Machine-learning estimates, not calculations

## HfZrO4 (space group Pc), Ag on Hf's site next to interstitial Fe, an ordered alloy
ML-predicted HSE06 results
remark: shallow levels aren't counted
E(+3/+1) - E_VBM: 0.81 eV

## CaF2 (space group Fm-3m), interstitial Co next to interstitial H
surrogate HSE06 results
remark: shallow levels aren't counted
E(+2/0) - E_VBM: 5.45 eV

## 4H-SiC (space group P6₃mc), Ba–N defect pair (Ba_C–Nᵢ)
surrogate HSE06 results
remark: shallow levels aren't counted
E(+3/+2) - E_VBM: 0.26 eV

## bromellite (BeO), Mo–Ta defect pair (MoBe–TaBe)
surrogate HSE06 results
remark: shallow levels aren't counted
E(-2/-3) - E_VBM: 8.88 eV